Estimated by a model fitted to DFT

carbon (C) (Fd-3m, no. 227), Si_{C}-Hf_{C} associate
functional: surrogate hybrid DFT (HSE06)
remark: shallow levels aren't counted
donor level (+/0) above Ev: 2.13 eV

h-boron nitride, Hf_{B}-C_{B} associate
functional: ML-predicted hybrid DFT (HSE06)
remark: shallow levels aren't counted
acceptor ionization energy (0/-): 4.56 eV

cadmium telluride (CdTe), K_{Cd}-Ga_{Cd} associate
functional: estimated hybrid DFT (HSE06)
association energy for Ga_{Cd}^{•} + K_{Cd}′ → (Ga_{Cd}–K_{Cd})^{×} (energy cost of separating the pair): 0.43 eV

magnesium oxide (MgO), Se_{O}-Nb_{Mg} associate
functional: surrogate hybrid DFT (HSE06)
association energy for Fermi level at the conduction band minimum (energy cost of separating the pair): 0.81 eV